Surrogate-model predictions

When Pnma YAlO3(110) on P63/mmc BN(0001) is calculated with estimated r²SCAN+rVV10, the interfacial work of separation is 0.36 J m⁻². When Sr3SiO(001) covered by BeS(110) is calculated with estimated r²SCAN+rVV10, the interfacial work of separation is 0.7 J m⁻². When InGaSb2(100) [zincblende (110)] covered by Hf3AlN(010) is calculated with estimated r²SCAN+rVV10 (remark: this method failed a lab check: work of separation), the interfacial work of separation is 2.64 J m⁻². When BaTe(100) covered by LuPd(100) is calculated with estimated r²SCAN+rVV10 (remark: this method failed a lab check: work of separation), the interfacial work of separation is 1.07 J m⁻². When ZnSe2(110) covered by K3AuO(110) is calculated with estimated r²SCAN+rVV10, the interfacial work of separation is 1.05 J m⁻². We ran estimated r²SCAN+rVV10 on Pd(111) on top of tungsten carbide-type TaN(10−10) (remark: this method has passed no lab check, and failed one on pairs that react) and found that its interfacial work of separation is 2.41 J m⁻². When MgSiN2(010) covered by Cs2ZrCl6(100) is calculated with estimated r²SCAN+rVV10, the interfacial work of separation is 0.3 J m⁻². We ran estimated r²SCAN+rVV10 on trigonal Si3N4(10-10) covered by Ta2B(101) (remark: this method failed a lab check: work of separation) and found that its interfacial work of separation is 3.94 J m⁻². We ran estimated r²SCAN+rVV10 on I4/m Ti5Te4(110) on Fm-3m Pt(111) and found that its interfacial work of separation is 2.53 J m⁻². We ran estimated r²SCAN+rVV10 on GdScO3(100) covered by TiAl(101) (remark: this method failed a lab check: work of separation) and found that its interfacial work of separation is 1.87 J m⁻². When YB2(11-20) covered by SrMg(100) is calculated with estimated r²SCAN+rVV10, the interfacial work of separation is 2.1 J m⁻². We ran estimated r²SCAN+rVV10 on Pm-3m HoRh(111) on P63/mmc Ru(10-11) and found that its interfacial work of separation is 4.01 J m⁻². When BaSi2O5(100) covered by YTaO4(010) is calculated with estimated r²SCAN+rVV10, the interfacial work of separation is 0.34 J m⁻². We ran estimated r²SCAN+rVV10 on Nb4AlC3(0001) covered by MgAu(100) and found that its interfacial work of separation is 3.17 J m⁻². When P63/mmc ScTe(10-10) on P-3m1 CaZn2P2(0001) is calculated with estimated r²SCAN+rVV10 (remark: this method failed a lab check: work of separation), the interfacial work of separation is 0.29 J m⁻². When ThNi2(10-10) covered by TaS2(0001) is calculated with estimated r²SCAN+rVV10, the interfacial work of separation is 2.64 J m⁻².